A fitted model's guesses for possibly hypothetical materials (not first-principles results).

With ML-DFT (r2SCAN), we obtain for tetragonal Pt3 Zn4 (I4/mmm, tetragonal) an elastic shear modulus of 59 GPa.
Calculations on tetragonal Ag1 As2 Pr1 (P4/nmm, tetragonal) with ML-r²SCAN+rVV10 yield an incompressibility of 85 GPa.